Estimates for ideal, clean interfaces

formula & functional & remark & work of separation [J m-2] \\
\hline
B2 NdHg(110)/orthorhombic ZrGe$_2$(021) & estimated r2SCAN+rVV10 & - & 2.04 \\
tetragonal MnIr(112)/tetragonal SnO$_2$(100) & estimated r2SCAN+rVV10 & this method failed a lab check: work of separation & 2.03 \\
Fm-3m Al(111) on I4/mmm TaNi2(112) & estimated r2SCAN+rVV10 & - & 4.46 \\
zircon-type NbBO$_4$(110)/rhombohedral RbLuS$_2$(10$\bar{1}$4) & estimated r2SCAN+rVV10 & - & 0.36 \\
CsCl-type HoRh(100)/low-BaSi$_2$O$_5$(100) & estimated r2SCAN+rVV10 & this method failed a lab check: work of separation & 0.76 \\
I4/mcm Cr5B3(001) on R-3c NdAlO3(01-12) & estimated r2SCAN+rVV10 & this method failed a lab check: work of separation & 2.48 \\
Pd(111) on NbSi$_2$(11$\bar{2}$1) & estimated r2SCAN+rVV10 & this method has passed no lab check, and failed one on pairs that react & 4.55 \\
tetragonal TiSb$_2$(101)/cubic CaTe(100) & estimated r2SCAN+rVV10 & this method failed a lab check: work of separation & 0.67 \\
orthorhombic Nb$_3$B$_4$(101)/B2 TmTl(110) & estimated r2SCAN+rVV10 & - & 2.97 \\
body-centered cubic Nb(110)/monoclinic Te$_2$O$_5$(100) & estimated r2SCAN+rVV10 & this method failed a lab check: work of separation & 4.53 \\
P42/mnm CoGa3(001) on R32 Ni3Se2(10-11) & estimated r2SCAN+rVV10 & - & 1.92 \\
3C-Ag(100)/tetragonal MoB(001) & estimated r2SCAN+rVV10 & - & 2.5 \\
cubic YN(100)/orthorhombic Rh$_2$O$_3$(010) & estimated r2SCAN+rVV10 & - & 1.58 \\
Pnma TiSi(001) on I-42d CdGeAs2(110) & estimated r2SCAN+rVV10 & this method failed a lab check: work of separation & 1.58 \\
Pm-3n Nb3Au(111) on R-3m HgIn(10-14) & estimated r2SCAN+rVV10 & - & 2.65 \\
R-3m RbSmO2(10-14) on P2/c GdTaO4(010) & estimated r2SCAN+rVV10 & - & 0.98 \\